BaAgTaSe4 (space group Pm) was studied in ML-r2SCAN+rVV10, where its electron band mass equals 1.21 mₑ.

amorphous Si81Sr19 oxynitride with 36% N was studied in ML-HSE06 (remark: a learned potential made the glass), where its estimated E$_{gap}$ (incl. tail states) equals 4.30 eV.

Within ML-r2SCAN and r2SCAN+rVV10, BAsSe$_{4}$ (space group #23) is found to have a low-frequency dielectric constant of 7.7.

Within ML-r2SCAN+rVV10, Ba$_{4}$Sb$_{2}$Te (space group #9) is found to have an effective mass of holes of 0.78 mₑ.

SiYBAlON glass (22.4 at.% Si, 10.3 at.% Y, 5.4 at.% B, 3.3 at.% Al, 29.3 at.% O and 29.3 at.% N) was studied in ML-r2SCAN+rVV10 (remark: a learned potential made the glass), where its elastic modulus equals 131 GPa.

F-43m CdSe(100) deposited on I4$_{1}$/a CaMoO$_{4}$(001) was studied in ML-r2SCAN+rVV10 (remark: this method failed a lab check), where its interface separation energy equals 0.47 J m-2.

The (111) surface of SrAu$_{2}$Al$_{2}$ (space group #129) was studied in ML-r²SCAN, where its work function equals 3.58 eV.

Within ML-r²SCAN, the (11-20) surface of Ni$_{4}$In$_{2}$RhSbO$_{12}$ (space group #146) is found to have an E$_{surf}$ of 1.47 J m-2.

Within ML-r2SCAN+rVV10, a stack of two ZrAgTe monolayers (remark: this method failed a lab check) is found to have a separation work of 0.422 J m-2.

The (001) surface of Ca3Hf7Zn28N30 (space group I4/mmm) was studied in ML-RPBE, where its E$_{ad}$ of N using RPBE equals 1.27 eV.

Within ML-r²SCAN, CaBi6V4O20 (space group C2/c) is found to have a low-frequency dielectric constant of 37.2.

HfSiO$_{4}$ with a crystalline Hf overlayer, with 7 interfacial O atoms per nm² was studied in ML-r²SCAN (remark: a learned potential made the glass), where its unrelaxed W$_{sep}$ equals 1.89 J m-2.

Within ML-r²SCAN, CsThReN$_{4}$ (space group #11) is found to have an electron band mass of 1.49 mₑ.

Within ML-HSE06, Cs$_{4}$SrBe$_{2}$S$_{9}$ (space group #57) is found to have an estimated band gap of 3.17 eV.

Within ML-r2SCAN+rVV10, the (110) surface of HgMg2Te2O (space group Cmc21) is found to have an E$_{surf}$ of 0.40 J m-2.

C$_{31}$H$_{34}$Sn$_{3}$O$_{6}$Nb$_{3}$ (space group #1) was studied in ML-r2SCAN+rVV10, where its formation energy equals -0.24 eV per atom.